## (Al₀.₇Lu₀.₃)₂O₃ glass
ML-r2SCAN with HSE06's shift results
remark: a learned potential made the glass; this method failed a lab check
predicted Tauc gap: 5.58 eV